A fitted model's guesses for materials that may not exist (not simulated directly)

With ML-r2SCAN+rVV10 with HSE06 band edges, we obtain for a potassium vacancy defect in K3Li3P2 (R-3m) (in the growth that favours it most) (remark: further charges may be stable) a defect formation enthalpy with the Fermi energy at midgap of 0.52 eV. Calculations on amorphous As14Ge18Ga20S48 with ML-r2SCAN+D3 (remark: a learned potential made the glass) yield an energy of formation of -0.36 eV atom⁻¹. Calculations on amorphous Al2O3 covered by In3Pt, with 7 interfacial O atoms per nm² with ML-DFT (r2SCAN) (remark: a learned potential made the glass) yield an unrelaxed work of adhesion of 2.54 J/m². With ML-r2SCAN+rVV10, we obtain for a neutral sulfur vacancy defect in Cs2HfS3 (Cmcm) (S-rich) a ΔEf of 4.46 eV. Calculations on amorphous ZrO2 covered by largely disordered Mo3La with ML-DFT (r2SCAN) (remark: a learned potential made the glass) yield an unrelaxed work of adhesion of 3.79 J/m². With ML-r2SCAN+rVV10, we obtain for TaAs(001) with a CuSe2(010) overlayer, lattice match 3 (remark: this method failed a lab check) a work of separation (WoS) of 3.64 J/m². With ML-DFT (r2SCAN), we obtain for non-crystalline yttrium gallium oxynitride (Y0.59Ga0.41O0.782N0.479) (remark: a learned potential made the glass) an energy of formation of -2.30 eV atom⁻¹. With ML-DFT (r2SCAN), we obtain for the Be6Si5O12 (010) surface (P2/c) (from the bulk band edges) an ionization potential (IP) of 5.56 eV. Calculations on tetragonal PbTiO3(100) with a GeS(100) overlayer with ML-r2SCAN+rVV10 (remark: this method failed a lab check) yield a work of separation (WoS) of 0.60 J/m². With ML-DFT (r2SCAN), we obtain for Li3BaHoO4 (P21/m) (remark: without LO-TO splitting) an ω_max(Γ) of 638 cm⁻¹. With ML-r2SCAN+rVV10, we obtain for La2GeI2(0001) with an Ag(111) overlayer (remark: this method failed a lab check) a work of separation (WoS) of 0.49 J/m². Calculations on CaCuGe2O6 (P21/c) with ML-r2SCAN and HSE06 yield an εs of 9.7. Calculations on RbLu2AgO4 (P-3m1) with ML-r2SCAN+rVV10, without spin-orbit coupling, averaged at 300 K, over all directions yield an avg. mh* of 2.36 m_0. With ML-DFT (r2SCAN), we obtain for TaNbCoSi2 (I4/mmm) a plasma frequency ωp of 3.12 eV. Calculations on C20H22N8Pd (P-1) with ML-r2SCAN+rVV10 yield a predicted band gap Eg of 2.45 eV. Calculations on the RbInTe2 (110) surface (I4/mcm) (from the bulk band edges) with ML-r2SCAN+rVV10 yield an ionization potential (IP) of 3.41 eV.